crystal  space group  case  method  remark  result
Ga<sub>3</sub>N<sub>3</sub>OZn  P1, No. 1  Pb incorporated on the Ga sublattice (Pb<sub>Ga</sub>)  an ML model of the study of a defect (r2SCAN, against HSE06's band edges)  further charges may be stable  formation energy of the defect with the Fermi level at mid-gap, under growth conditions that favour it 2.83 eV
Ni<sub>58</sub>Ta<sub>28</sub>Ge<sub>14</sub> amorphous alloy  -  -  ML-DFT (r2SCAN)  a learned potential made the glass; the modulus is about 15% above a fully relaxed glass's  elastic modulus 144 GPa
amorphous 69.8ZrO<sub>2</sub>–16.3Bi<sub>2</sub>O<sub>3</sub>–14TiO<sub>2</sub> (mol%)  -  -  ML-r2SCAN+rVV10  a learned potential made the glass  formation energy per atom -3.04 eV/atom
amorphous Co32Ni25Y12B31  -  -  ML-DFT (r2SCAN)  a learned potential made the glass  formation energy per atom -0.18 eV/atom
C<sub>2</sub>CuNi  P-3m1, No. 164  (10-10) surface plane  an ML model of the study of adsorption in HSE06+D4 (starting from r2SCAN's structures)  -  E<sub>ads</sub>(H) from HSE06+D4 -0.52 eV
Al<sub>3</sub>SrZn  I4mm, No. 107  -  ML-DFT (r2SCAN)  -  estimated band gap 0.00 eV
4H-SiC channel with an a-InDyO<sub>3</sub> dielectric  -  -  ML-r2SCAN with hybrid band edges  a learned potential made the glass; this method failed a lab check; 4f levels left out  CBO (barrier for electrons) -1.46 eV
Na<sub>3</sub>O<sub>6</sub>Rh<sub>2</sub>Sc  C2/m, No. 12  -  ML-DFT (r2SCAN)  -  E<sub>f</sub> -1.93 eV/atom